Surrogate-model predictions

CaF2, Ni(Ca) diffusing via V(Ca) [-2], fluorite-type by ML-HSE06 => migration barrier 1.85 eV
SiGe (space group F-43m), interstitial La diffusion, ordered zinc-blende, charge +3 by ML-estimated HSE06 => migration barrier 1.57 eV
HfO2 (space group Pca21), nearest-neighbour configuration of a single Si atom replacing Hf and Be at a site normally held by Hf by ML-estimated HSE06 => binding energy of the neutral pair 1.35 eV
3C-SiC, complex of a Pt_Si substitution and interstitial chromium by ML-predicted HSE06 => binding energy (positive if they attract) (between neutral defects) 3.19 eV